Approximate values from a learned model:

[ML-r2SCAN meta-GGA] Ga₃Al₈Mn₁₀Sc (P-42₁m, No. 113): Drude plasma frequency = 2.0 eV
[ML-r²SCAN+rVV10] WRhCaO₆ (P312, No. 149): formation energy = -2.1 eV atom⁻¹
[ML-r²SCAN+rVV10] C₁₀H₁₈S₂Sn (C2/c, No. 15): estimated band gap E_g = 3.2 eV
[ML-r²SCAN+D3] Te₅₀S₂₆Si₁₇Sb₇ glass (remark: a learned potential made the glass): formation energy per atom (ΔE_f) = -0.2 eV atom⁻¹
[ML-r2SCAN meta-GGA] BiGa₄AgRh₂Ni₃ (Cmcm, No. 63): Drude plasma frequency = 4.0 eV
[ML-r²SCAN+rVV10] CuS₂(100) [Pa-3]/PbS(110) [Fm-3m] (remark: this method failed a lab check): W_sep = 0.5 J m⁻²
[ML-BEEF-vdW, on RPBE's structures] GaRu₃Sb(20-21) surface (P-6m2, No. 187): CH₃ adsorption energy (BEEF-vdW) = 0.6 eV
[ML-r²SCAN+rVV10] amorphous Ge49Sb8Si43 (remark: a learned potential made the glass): Young's modulus = 89 GPa
[ML-HSE06 hybrid DFT] AgMg₂Y₂LiSe₆ (P-1, No. 2): estimated band gap E_g = 2.4 eV
[ML-r2SCAN meta-GGA] amorphous SiO2/HfO2 with an oxide layer of 75% Ti and 25% B (remark: a learned potential made the glass; this method failed a lab check; the HfO2 is largely crystalline): threshold voltage shift = -0.10 V
[ML-HSE06+D3] HgGeB4C16N16 (P-3m1): formation energy = 0.3 eV atom⁻¹
[ML-r2SCAN meta-GGA] Co₂Si/ZnO(10-10) Schottky contact: interfacial energy = 1.7 J m⁻²
[ML-r2SCAN meta-GGA] a-ZrO₂–Mo₃Ta interface (remark: a learned potential made the glass): work of separation with slabs frozen at the interface geometry = 3.1 J m⁻²
[ML-r²SCAN+rVV10] monolayer MoSSe (Se side down) on Mg(10-10): unrelaxed interfacial cleavage energy = 0.5 J m⁻²
[ML-HSE06 with spin–orbit coupling] HgₓZn₁₋ₓSe (x = 0.5625)/GaAs₁₋ₓSbₓ (x = 0.875) heterojunction, (001) orientation, at the in-plane lattice constant of GaSb (remark: this method failed a lab check): conduction-band offset (GaAs₀.₁₂₅Sb₀.₈₇₅ minus Hg₀.₅₆₂₅Zn₀.₄₃₇₅Se) = 0.8 eV
[ML-HSEsol] Zn₄SSe₃ (R3m, No. 160): ε_∞ = 5.8
[ML-r2SCAN meta-GGA] Cu₆P₂Se₅S₃ (Pm, No. 6): r2SCAN electronic dielectric constant = 11
[ML-r²SCANh] zinc indate (Fd-3m, No. 227): ε_∞ = 3.9
[ML-r2SCAN meta-GGA] Al₂Zn₂Y (I4/mmm, No. 139): estimated band gap E_g = 0.0 eV
[ML-r²SCAN with HSE06 band edges] iridium disulfide (Pnma, No. 62), S-site N (remark: further charges may be stable): E(0/-) - E_VBM = 0.1 eV
[ML-r²SCAN+rVV10 with HSE06 band edges] BaZrO₃(100) [Pm-3m]/ScN(100) [Fm-3m] stack: valence-band offset (BaZrO₃ minus ScN) = -2.3 eV
[ML-r²SCAN+rVV10] LuNiTe2 (R-3c): estimated band gap E_g = 0.0 eV
[ML-r²SCAN+rVV10] IrPbNa₂Cl₈ (P2/m, No. 10): formation energy = -1.3 eV atom⁻¹
[ML-HSE06 hybrid DFT] BiKRb₂F₆ (Fm-3m, No. 225): estimated band gap E_g = 6.0 eV